Neural-network predictions for real and hypothetical materials (not first-principles results)

Formula	Space group	Functional	Remark	Estimated band gap [eV]
Li2Ca3Be2Al2N6	P21/c	ML-hybrid DFT (HSE06)	-	3.9
Co2IAsO4	Pmn21	ML-hybrid DFT (HSE06)	-	3.4
Na3SrIn2GaSi2As2	P21/c	ML-hybrid DFT (HSE06)	-	0.7
LiTl(CO)4	P-43m	ML-hybrid DFT (HSE06)	-	4.9
Tl2CdTe2	P21/c	ML-hybrid DFT (HSE06)	-	1.4
Sc2Pt2PS	F-43m	ML-hybrid DFT (HSE06)	-	0.0
Cs2CdCO4	P-1	ML-hybrid DFT (HSE06)	-	4.3
Cs2K3Mg4AgF14	I4/mmm	ML-hybrid DFT (HSE06)	-	5.7
La2(C3H2Ge6)3·6H2O	R32	ML-hybrid DFT (HSE06)	-	3.5
CsRbMo2H2C2N16	Cm	ML-hybrid DFT (HSE06)	-	2.7
Ba4ZnNb3O12	Im-3m	ML-hybrid DFT (HSE06)	-	0.0
Rb8MnSn3Pb4Cl24	P1	ML-hybrid DFT (HSE06)	-	3.1
Al3Zn10CdAg3Te17	C2/c	ML-hybrid DFT (HSE06)	-	1.9
Pr2SbP	Cmcm	ML-hybrid DFT (HSE06)	4f levels left out	0.0
Fr2NpCl6	Fm-3m	ML-hybrid DFT (HSE06)	-	3.7
LiHoSn	P63mc	ML-hybrid DFT (HSE06)	4f levels left out	0.0